Surrogate-model predictions

R-3c LaCuO3(11-20) on F-43m AlP(110) by ML-r²SCAN+rVV10 (remark: this method failed a lab check: work of separation) -> work of separation W_sep 3.2 J/m^2
cubic LiI (110)/orthorhombic InVO₄ (010) interface by ML-r²SCAN+rVV10 -> work of separation W_sep 1.15 J/m^2
P-6m2 WC(10-11) on Cmcm HfSi2(021) by ML-r²SCAN+rVV10 -> work of separation W_sep 3.35 J/m^2
tetragonal Hf₃Ge₂ (110)/hexagonal Zr (101̄0) interface by ML-r²SCAN+rVV10 -> work of separation W_sep 3.74 J/m^2
Pt (001)/rhombohedral perovskite-structured LaAlO₃ (101̄4) by ML-r²SCAN+rVV10 (remark: this method failed a lab check: a work of adhesion's change between two substrates) -> work of separation W_sep 1.56 J/m^2
Ce (111)/orthorhombic perovskite-structured SrSnO₃ (001) by ML-r²SCAN+rVV10 (remark: this method failed a lab check: a work of adhesion's change between two substrates) -> work of separation W_sep 3.66 J/m^2
hexagonal Os (0001)/tetragonal La₂BiO₂ (103) interface by ML-r²SCAN+rVV10 -> work of separation W_sep 2.08 J/m^2
Pm-3n Mo3Ge(100) on Fm-3m Cs2TeBr6(100) by ML-r²SCAN+rVV10 (remark: this method failed a lab check: work of separation) -> work of separation W_sep 0.52 J/m^2
orthorhombic BaSi₂O₅ (100)/orthorhombic InS (010) interface by ML-r²SCAN+rVV10 -> work of separation W_sep 0.27 J/m^2
cubic Pt (111)/cubic LiGa (110) interface by ML-r²SCAN+rVV10 -> work of separation W_sep 3.54 J/m^2
tetragonal Mo₂N (001)/monoclinic CuAl (001) interface by ML-r²SCAN+rVV10 -> work of separation W_sep 2.78 J/m^2
tetragonal Ba₃TiS₅ (001)/tetragonal PrOBr (001) interface by ML-r²SCAN+rVV10 -> work of separation W_sep 0.53 J/m^2
tetragonal ZrO₂ (100)/rhombohedral Bi₂Se₃ (0001) interface by ML-r²SCAN+rVV10 -> work of separation W_sep 0.47 J/m^2
cubic CoGa (111)/hexagonal Lu (0001) interface by ML-r²SCAN+rVV10 -> work of separation W_sep 4.38 J/m^2
Cu (001)/molybdenum disilicide-structured MoSi₂ (110) by ML-r²SCAN+rVV10 (remark: this method has passed no lab check, and failed one on pairs that react) -> work of separation W_sep 3.32 J/m^2
Cd (0001)/rock salt-structured NaF (110) by ML-r²SCAN+rVV10 (remark: this method failed a lab check: a work of adhesion's change between two substrates) -> work of separation W_sep 0.45 J/m^2
Pm-3m NbO(100) on P21/m MoTe2(001) by ML-r²SCAN+rVV10 -> work of separation W_sep 1.68 J/m^2
tetragonal WSi₂ (001)/tetragonal LaOCl (001) interface by ML-r²SCAN+rVV10 (remark: this method failed a lab check: work of separation) -> work of separation W_sep 0.33 J/m^2
tetragonal Zr₃Te (110)/hexagonal TaGe₂ (101̄0) interface by ML-r²SCAN+rVV10 -> work of separation W_sep 4.08 J/m^2
cubic ScAl₃ (100)/orthorhombic LaLuO₃ (001) interface by ML-r²SCAN+rVV10 (remark: this method failed a lab check: work of separation) -> work of separation W_sep 1.71 J/m^2
tetragonal PdHg (110)/cubic AlSb (110) interface by ML-r²SCAN+rVV10 (remark: this method failed a lab check: work of separation) -> work of separation W_sep 1.22 J/m^2
Ga (010)/rock salt-structured ZrC (110) by ML-r²SCAN+rVV10 (remark: this method has passed no lab check, and failed one on pairs that react) -> work of separation W_sep 3.39 J/m^2
P-3m1 HfTe2(0001) on Fm-3m SrF2(110) by ML-r²SCAN+rVV10 (remark: this method failed a lab check: work of separation) -> work of separation W_sep 0.25 J/m^2
Ce (111)/scheelite-structured LiYF₄ (101) by ML-r²SCAN+rVV10 (remark: this method failed a lab check: a work of adhesion's change between two substrates) -> work of separation W_sep 0.74 J/m^2
Pm-3m NiAl(110) on Pm-3m Ba3SnO(100) by ML-r²SCAN+rVV10 -> work of separation W_sep 1.64 J/m^2
monoclinic CuAl (101̄)/hexagonal VP (101̄0) interface by ML-r²SCAN+rVV10 -> work of separation W_sep 2.13 J/m^2
hexagonal Zr (101̄0)/orthorhombic MgTi₂O₅ (110) interface by ML-r²SCAN+rVV10 (remark: this method failed a lab check: work of separation) -> work of separation W_sep 2.82 J/m^2
Pb (001)/rock salt-structured ZrC (110) by ML-r²SCAN+rVV10 (remark: this method has passed no lab check, and failed one on pairs that react) -> work of separation W_sep 2.13 J/m^2
hexagonal YB₂ (101̄1)/cubic LaZn (110) interface by ML-r²SCAN+rVV10 -> work of separation W_sep 2.13 J/m^2
cubic PdSb₂ (110)/cubic TbNiSb (110) interface by ML-r²SCAN+rVV10 (remark: this method failed a lab check: work of separation) -> work of separation W_sep 1.94 J/m^2
cubic BaMoO₃ (110)/trigonal Ba₃MgNb₂O₉ (112̄0) interface by ML-r²SCAN+rVV10 (remark: this method failed a lab check: work of separation) -> work of separation W_sep 2.02 J/m^2
orthorhombic Co₂Si (001)/hexagonal TaB₂ (101̄1) interface by ML-r²SCAN+rVV10 -> work of separation W_sep 3.81 J/m^2